Approximate values from a learned model (not first-principles results).

Calculations on the AlGaP (Al fraction 0.1875)/InAlP (In fraction 0.25) interface grown on GaAs(001) with ML-HSE06 + SOC (remark: this method failed a lab check) yield a hole barrier from the first layer into the second of 0.43 eV. Calculations on C₂₀H₂₀SnN₁₀O₈ (#2) with ML-r²SCAN+rVV10 yield an energy of formation of -0.23 eV per atom.